ML-r²SCAN+rVV10 predicts that K$_{2}$PbCl$_{6}$ (R$\bar{3}$) has a basal-plane hole effective mass of 4 m0.
ML-r²SCAN+rVV10 predicts that FrRb2Ag3Sb2 (R-3m) has a basal-plane hole effective mass of 0.9 m0.
ML-r2SCAN meta-GGA gives Ag$_{2}$Ge(AsO$_{4}$)$_{2}$ (P$\bar{3}$) a basal-plane hole effective mass of 7 m0.
ML-r2SCAN meta-GGA predicts that LaAgSeS (R$\bar{3}$m) has a basal-plane hole effective mass of 1.5 m0.